ML estimates for real and hypothetical materials.

ML-DFT-r2SCAN run on Sr6Sn2O(10-1) surface in P21/c finished: surface energy σ = 0.5 J/m^2